Within ML-HSE06 with spin–orbit coupling, the Ge0.9375Sn0.0625/Si0.9375Ge0.0625 interface (substrate: Si(001)) (remark: this method failed a lab check) is found to have a conduction-band offset (Si0.9375Ge0.0625 minus Ge0.9375Sn0.0625) of -0.32 eV.
Within ML-HSE06 with spin–orbit coupling, the GaAs0.9375Sb0.0625/Ge interface (substrate: In0.1875Ga0.8125As(110)) (remark: this method failed a lab check) is found to have a conduction-band offset (Ge minus GaAs0.9375Sb0.0625) of -0.01 eV.
the GaAs0.5Sb0.5/In0.5Ga0.5As0.5P0.5 interface (substrate: GaSb(001)) was studied in ML-HSE06 with spin–orbit coupling (remark: this method failed a lab check), where its conduction-band offset (In0.5Ga0.5As0.5P0.5 minus GaAs0.5Sb0.5) equals -0.11 eV.
Within ML-HSE06 with spin–orbit coupling, the In0.25Ga0.75As0.3125P0.6875/AlAs0.5625P0.4375 interface (substrate: GaAs(001)) (remark: this method failed a lab check) is found to have a conduction-band offset (AlAs0.5625P0.4375 minus In0.25Ga0.75As0.3125P0.6875) of -0.24 eV.
Within ML-HSE06 with spin–orbit coupling, the In0.125Al0.25Ga0.625As0.25P0.25Sb0.5/In0.6875Ga0.3125P interface (substrate: In0.125Al0.875As(001)) (remark: this method failed a lab check) is found to have a conduction-band offset (In0.6875Ga0.3125P minus In0.125Al0.25Ga0.625As0.25P0.25Sb0.5) of -0.40 eV.
Si0.15625Ge0.84375/In0.75Al0.25As0.0625P0.9375 on Si(001) was studied in ML-HSE06 with spin–orbit coupling (remark: this method failed a lab check), where its conduction-band offset (In0.75Al0.25As0.0625P0.9375 minus Si0.15625Ge0.84375) equals 0.01 eV.
Within ML-HSE06 with spin–orbit coupling, the In0.1875Ga0.8125Sb/InAs0.75Sb0.25 interface (substrate: InP(001)) (remark: this method failed a lab check) is found to have a conduction-band offset (InAs0.75Sb0.25 minus In0.1875Ga0.8125Sb) of -0.83 eV.
AlAs0.0625P0.9375/GaAs0.875Sb0.125 on GaAs0.9375Sb0.0625(001) was studied in ML-HSE06 with spin–orbit coupling (remark: this method failed a lab check), where its conduction-band offset (GaAs0.875Sb0.125 minus AlAs0.0625P0.9375) equals 0.26 eV.
In0.125Al0.0625Ga0.8125As/MgS on Si(001) was studied in ML-HSE06 with spin–orbit coupling (remark: this method failed a lab check), where its conduction-band offset (MgS minus In0.125Al0.0625Ga0.8125As) equals 0.45 eV.
the Al0.3125Ga0.6875Sb/In0.625Al0.0625Ga0.3125As interface (substrate: In0.5625Ga0.4375Sb(001)) was studied in ML-HSE06 with spin–orbit coupling (remark: this method failed a lab check), where its conduction-band offset (In0.625Al0.0625Ga0.3125As minus Al0.3125Ga0.6875Sb) equals -0.98 eV.
Within ML-HSE06 with spin–orbit coupling, Al0.1875Ga0.8125P/AlAs0.125P0.875 on Si0.34375Ge0.65625(001) (remark: this method failed a lab check) is found to have a conduction-band offset (AlAs0.125P0.875 minus Al0.1875Ga0.8125P) of -0.28 eV.
Within ML-HSE06 with spin–orbit coupling, InAs0.875Sb0.125/In0.6875Al0.3125As0.5625Sb0.4375 on InAs(001) (remark: this method failed a lab check) is found to have a conduction-band offset (In0.6875Al0.3125As0.5625Sb0.4375 minus InAs0.875Sb0.125) of 0.61 eV.